ZrScAl12Cr4 [P6/mmm] / ML-DFT-r2SCAN / elastic shear modulus 81 GPa
K4HgP2 [R-3m], P vacancy / ML-DFT-HSE06 (remark: further charges may be stable) / charge-state transition level (+/0) referenced to the VBM 1.5 eV
Na4Mo3RuCl20 [P1] / ML-r²SCAN+rVV10 / estimated band gap 0.4 eV
Cd (0001) on top of orthorhombic perovskite-type YAlO₃ (001) / ML-r²SCAN+rVV10 with HSE06 band edges / n-type SBH 3.3 eV
LaGaO₃/Ba₀.₅Sr₀.₅TiO₃ on a (001) LaYO₃ substrate / an ML model of a dielectric-dependent hybrid + spin-orbit coupling (remark: this method failed a lab check) / VBO (LaGaO₃ − Ba₀.₅Sr₀.₅TiO₃) -0.3 eV
film of Pt₃Os on Al₂O₃, with 2 O/nm² at the interface / ML-DFT-r2SCAN (remark: a learned potential made the glass) / work of separation W_sep without relaxation 1.6 J/m^2
film of hexagonal Mg (0001) on hexagonal AlN (0001)A / ML-r²SCAN+rVV10 with HSE06 band edges (remark: this method failed a lab check) / n-type SBH 2.5 eV
Cs₂SmYSi₂S₈ [P1̄] / ML-r²SCAN+rVV10 / effective mass of holes 2.9 m_e
La16Pt7 [Fm-3m] / ML-DFT-r2SCAN / estimated band gap 0.0 eV
Hf [P63/mmc], dilute Cr solute / ML-DFT-r2SCAN / solution energy E_sol (elemental solute reference) 0.8 eV
a-Si₀.₇₁Y₀.₂₉O₁.₄₄N₀.₂₇ / an ML model of a learned potential / ρ 3.3 g/cm^3
amorphous Si14As28Te58 / ML-DFT-HSE06 (remark: a learned potential made the glass) / estimated E_gap (excl. tail states) 1.5 eV
Ba₀.₈Sn₀.₂O₁.₂/InP / ML-r²SCAN with hybrid band edges (remark: a learned potential made the glass; this method failed a lab check) / electron injection barrier 1.5 eV
SrSnO₃ [Pm3̄m], (110) face, from the bulk band edges / ML-DFT-HSE06 / valence band maximum below the vacuum level 7.6 eV
Li₃LuAs₂ [P3̄m1], temperature: 300 / ML-DFT-r2SCAN / isotope-pure κph at room temperature, averaged over directions (BTE, r2SCAN) 4 W/mK
BaRhSn₂ [Cmcm] / ML-DFT-r2SCAN / estimated band gap 0.0 eV